Estimated by a model fitted to DFT

Calculations on an interstitial Fe atom in the first coordination shell of an interstitial Li atom in Si-I with surrogate HSE06 yield a binding energy of the pair in charge state +2 of -0.25 eV.
With surrogate HSE06, we obtain for substitutional Ta on the Al site in the first coordination shell of substitutional Si on the O site in α-Al2O3 an energy released by the reaction Si_O(-1) + Ta_Al(+2) → Si_O–Ta_Al(+1) of 2.47 eV.
Calculations on a nearest-neighbor pair of a C atom at an interstitial site and a Hf atom occupying a Si site in beta-Si3N4 with ML-HSE06 yield a binding energy of the neutral pair of 0.77 eV.
Calculations on molybdenum in place of one aluminum atom next to phosphorus in place of one aluminum atom in wurtzite AlN with ML-HSE06 yield a neutral binding energy of 1.06 eV.